Machine-learning estimates (not first-principles results)

Calculations on tetragonal Al1 Co2 Cu1 in I4/mmm, #139 with ML-r2SCAN yield a LSPR quality factor −ε′/ε″ (λ = 633 nm) of 0.29. With ML-r2SCAN, we obtain for tetragonal Ca4 Ga1 Ir3 in P4/mmm, #123 a LSPR quality factor −ε′/ε″ (λ = 633 nm) of 1.17. Calculations on monoclinic Pd2 Y3 Zn2 in C2/m, #12 with ML-r2SCAN yield a LSPR quality factor −ε′/ε″ (λ = 633 nm) of 0.61. Calculations on hexagonal Cu20 La1 Ra3 Si3 Te9 in P63mc, #186 with ML-r2SCAN yield a LSPR quality factor −ε′/ε″ (λ = 633 nm) of 0.00.